Approximate values: calculated results with some random noise added.

For the binding energy (positive if they attract) (between neutral defects) of F on O's site next to N on O's site in HfZrO4 (Pc, an ordered alloy), approximate HSE06 yields 3.46 eV.
Note on C on O's site next to a vacancy of O in monoclinic HfO2 (P21/c): binding energy (positive if they attract) (between neutral defects) with approximate HSE06 is 3.97 eV.
In the case of C on Si's site next to interstitial Cu in α-quartz SiO2 (P3221) (remark: the host may rearrange around C_Si–Cu_i(-1); C_Si–Cu_i(-2) can rearrange into a lower defect; the host may rearrange around C_Si–Cu_i(-2); some electrons of C_Si–Cu_i(-2) may be the host's own; C_Si–Cu_i can rearrange into a lower defect), the transition level above valence band (-1/-2) from approximate HSE06 is about 8.04 eV.
Question: For Sb in place of Ge or Si at the interface of Si on Si0.75Ge0.25(001) (0.83×10¹⁴ per cm²) (remark: the alloy is an ordered stand-in), what is the segregation energy (from the interior of Si) in approximate r²SCAN? Answer: about 0.08 eV.
Note on the MoTeS/PtTe$_{2}$ vdW heterojunction (remark: unreliable, as it has next to no gap; this method failed a lab check: barrier for holes): hole barrier from the lower sheet into the upper with approximate r2SCAN+rVV10 with HSE06 band edges is about 1.42 eV.
Property: binding energy (positive if they attract) (Fermi level at the conduction band's bottom); system: a tin–oxygen divacancy ($\mathrm{V_{Sn}}$–$\mathrm{V_{O}}$) in rutile SnO$_{2}$ (remark: v_O–v_Sn can rearrange into a lower defect; v_Sn(-4) may not be converged; v_Sn can rearrange into a lower defect); approximate HSE06 value: 4.25 eV.
The value we adopt for the approximate r²SCAN binding energy (positive if they attract) (Zn_Al(0) + H_i(+1) → Zn_Al–H_i(+1)) of a complex of interstitial H and a Zn atom occupying an Al lattice site ($\mathrm{H_{i}}$–$\mathrm{Zn_{Al}}$) in AlN is about 0.70 eV.
The approximate HSE06 prediction for the transition level below conduction band (+1/0) of an oxygen divacancy ($\mathrm{V_{O}}$–$\mathrm{V_{O}}$) in baddeleyite-type HfO$_{2}$ is about 2.31 eV.
